Predictions of a model fitted to DFT.

When bilayer AgNF3Br is calculated with ML-r2SCAN+rVV10 (remark: this method failed a lab check), the work of separation is 0.26 J/m^2.

When Sc8InAg2 (C2/m) is calculated with ML-r2SCAN, the predicted band gap is 0.0 eV.

When a Sr3Hf gate electrode on a-HfO2, interfacial oxygen 7 nm⁻² is calculated with ML-r2SCAN (remark: a learned potential made the glass; this method failed a lab check), the Φ_m,eff is 3.3 eV.

When the (10-11) surface of PtBi (R-3m) is calculated with ML-r2SCAN, the vacuum work function is 4.2 eV.

When SrAgVTe3 (P21/m) is calculated with ML-r2SCAN, the predicted band gap is 0.0 eV.

When C vacancy in Ga5C3N (P63/mmc) (in the growth that favours it most) is calculated with ML-r2SCAN with HSE06 band edges (remark: further charges may be stable), the E_form (E_F at midgap) is 0.8 eV.

When amorphous Y84La16 oxide is calculated with ML-r2SCAN (remark: a learned potential made the glass), the static dielectric constant ε_0 is 19.

When Hf2ThZr6O18 (Pm) is calculated with ML-HSE06, the predicted band gap is 5.4 eV.